| Formula | Space group | Theory | Result |
|---|---|---|---|
| Si2Co4GaGe | P-3m1 | ML-r2SCAN | net magnetization 0.071 T |
| In$_2$Ni$_2$Au | P2$_1$/m | ML-r2SCAN | incompressibility K 114 GPa |